Calculated results with some random noise added

Formula, Symmetry, Case, Functional, +1/0 ionization level above the VBM [eV]
diamond cubic Si, Fd-3m, S in place of one Si atom beside Ga in place of one Si atom, approximate HSE06, 0.94